Machine-learning estimates, not calculations

Compound  Functional  Remark  Ideal work of separation (W_sep) [J m⁻²]
CaWO4(101) [I41/a]/CaGa4O7(110) [C2/c] interface  ML-estimated r²SCAN+rVV10  -  1
PtSe2(0001) [P-3m1]/CaSnO3(0001) [R-3] interface  ML-estimated r²SCAN+rVV10  this method failed a lab check: work of separation  0.4
TiRu(110) [Pm-3m]/IrO2(110) [P42/mnm] interface  ML-estimated r²SCAN+rVV10  -  4.9
LaRu2(100) [Fd-3m]/Rh2O3(100) [Pbcn] interface  ML-estimated r²SCAN+rVV10  this method failed a lab check: work of separation  3.7
ScRh3(100) [Pm-3m]/Zr5Te4(110) [I4/m] interface  ML-estimated r²SCAN+rVV10  -  2.7
BaHCl(001) [P4/nmm]/B2O3(01-11) [P3121] interface  ML-estimated r²SCAN+rVV10  -  0.4
Im-3m W(110) on Fm-3m ZrO2(110)  ML-estimated r²SCAN+rVV10  this method failed a lab check: work of separation  2
LaSe(100) [Fm-3m]/Bi2Se3(0001) [R-3m] interface  ML-estimated r²SCAN+rVV10  this method failed a lab check: work of separation  0.9